Surrogate-model predictions for possibly hypothetical materials (not calculations):

compound & symmetry & system & functional & remark & result \\
\hline
Al3Cr10Fe4Ti5Zr8 & P4/mmm, tetragonal & - & ML-DFT-r2SCAN & - & bulk modulus 104 GPa \\
As2Ga5In5Sb8 & P-1, triclinic & (1-10) slab & ML-DFT-r2SCAN & - & γ_surf 0.47 J m⁻² \\
EuTi(PO4)2 & C2/m & - & ML-r²SCAN+U & - & estimated band-gap energy 0.05 eV \\
two-layer Ga2SeO slab & - & - & ML-r²SCAN+rVV10 & this method failed a lab check & separation work 0.269 J m⁻² \\
Bi12SnO20 & I23 & (110) surface, from the bulk band edges & ML-DFT-r2SCAN & - & ionization potential 5.66 eV \\
Hf-Zn compound HfZn & Pm-3m, cubic & - & ML-DFT-r2SCAN & - & plasma energy ħω_p 2.47 eV \\
LaO4Y & Cm, monoclinic & - & ML-DFT-r2SCAN & - & low-frequency dielectric constant 14.0 \\
iron cobalt arsenide FeCoAs2 & Pmn21, orthorhombic & (110) slab & ML-DFT-r2SCAN & - & workfunction 4.97 eV \\